compound, symmetry, functional, largest sphere-integrated spin magnetic moment [Bohr magnetons]
zirconium vanadium telluride (ZrV2Te6), C2/m, ML-r2SCAN+rVV10, 1.81
LaVInS3, P21/m, ML-r2SCAN+rVV10, 2.01